According to ML-PBEsol, RhMn6Ti4Ge (R-3m, no. 166) has a modulus of elasticity in shear of 90 GPa.

According to ML-r2SCAN, Al3PtBa (I4mm, no. 107) has a modulus of elasticity in shear of 36.3 GPa.

At the ML-r2SCAN level, Pd2NiEu (P4/mmm, no. 123) shows a modulus of elasticity in shear of 42.9 GPa.

According to ML-r²SCAN+rVV10, InMgGeAs3 (Cm, no. 8) has a modulus of elasticity in shear of 28.0 GPa.

At the ML-r²SCAN+rVV10 level, ordered K2ZrTe1.5Se1.5 (C2/m, no. 12) shows a modulus of elasticity in shear of 16.0 GPa.

According to ML-r2SCAN, Ga2TlCsS4 (C2/c, no. 15) has a modulus of elasticity in shear of 11.6 GPa.

According to ML-r²SCAN+rVV10, AgGa2AlBr6 (I-4, no. 82) has a modulus of elasticity in shear of 4.71 GPa.

According to ML-r2SCAN, Ac7ScAs8S24 (I4) has a modulus of elasticity in shear of 19.1 GPa.

At the ML-r2SCAN level, AgPdY (Pnma, no. 62) shows a modulus of elasticity in shear of 26.4 GPa.

At the ML-r2SCAN level, K2NiY2O4F6·2H2O (P2_1/c, no. 14) shows a modulus of elasticity in shear of 23.7 GPa.

According to ML-r2SCAN, Ga2Rh2YLa (P-3m1, no. 164) has a modulus of elasticity in shear of 19.5 GPa.

At the ML-r2SCAN level, CoAgC2 (P41) shows a modulus of elasticity in shear of 53 GPa.